Calculated results with some random noise added

Formula  Space group  System  Method  Remark  Result
4H-SiC  P63mc  extra H atom between lattice sites immediately neighbouring a single S atom replacing C  approximate HSE06  S_C–H_i(+3) is lower with its parts further apart  +3/+1 level below the conduction band minimum 2.59 eV
β-Ga2O3  -  aluminum in place of one gallium atom next to lithium at a gallium site  approximate HSE06  -  complex binding energy, Al_Ga(0) + Li_Ga(-1) → Al_Ga–Li_Ga(-1) -0.01 eV